Surrogate-model predictions

1. body-centered cubic W(110)/rhombohedral RbNdO2(10-14) stack: estimated r²SCAN+rVV10 (remark: this method failed a lab check: work of separation) work of separation (WoS) 1.09 J m⁻²
2. Fd-3m LaRu2(111) on Pbcn Mo2C(010): estimated r²SCAN+rVV10 work of separation (WoS) 3.8 J m⁻²
3. matlockite-type NdOCl(001)/cubic BaSnO3(110) stack: estimated r²SCAN+rVV10 work of separation (WoS) 1.1 J m⁻²
4. Im-3m Fe(110) on I4/mcm Ta2B(001): estimated r²SCAN+rVV10 work of separation (WoS) 5.09 J m⁻²
5. Pu2C3-type Y2C3(100)/cubic CoGa(110) stack: estimated r²SCAN+rVV10 work of separation (WoS) 2.2 J m⁻²
6. hexagonal La10Si8O3(10-10)/tetragonal CdSnAs2(110) stack: estimated r²SCAN+rVV10 (remark: this method failed a lab check: work of separation) work of separation (WoS) 1.39 J m⁻²
7. cubic TiIr3(110)/tetragonal SnO2(110) stack: estimated r²SCAN+rVV10 (remark: this method failed a lab check: work of separation) work of separation (WoS) 2.07 J m⁻²
8. Fm-3m PbTe(110) on P-3m1 HfS2(0001): estimated r²SCAN+rVV10 work of separation (WoS) 0.38 J m⁻²
9. P-31c Ti3O(0001) on Cmcm ZrSi2(010): estimated r²SCAN+rVV10 work of separation (WoS) 5.29 J m⁻²
10. trigonal SiTe2(0001)/cubic KBr(100) stack: estimated r²SCAN+rVV10 (remark: this method failed a lab check: work of separation) work of separation (WoS) 0.2 J m⁻²
11. rhombohedral MoS2(0001)/wurtzite CuI(10-10) stack: estimated r²SCAN+rVV10 work of separation (WoS) 0.24 J m⁻²
12. orthorhombic Fe3Al2Si4(010)/hexagonal TiB2(10-12) stack: estimated r²SCAN+rVV10 work of separation (WoS) 3.45 J m⁻²
13. tetragonal Sn(110)/monoclinic Bi2Se3O10(110) stack: estimated r²SCAN+rVV10 (remark: this method failed a lab check: work of separation) work of separation (WoS) 0.49 J m⁻²
14. Im-3m Nb(100) on P213 RuSi(100): estimated r²SCAN+rVV10 (remark: this method failed a lab check: work of separation) work of separation (WoS) 4.78 J m⁻²
15. fcc Cu(111)/rhombohedral KNdTe2(10-11) stack: estimated r²SCAN+rVV10 (remark: this method failed a lab check: work of separation) work of separation (WoS) 0.79 J m⁻²
16. P-31m SrSb2O6(10-12) on Pca21 ZrO2(100): estimated r²SCAN+rVV10 work of separation (WoS) 1.61 J m⁻²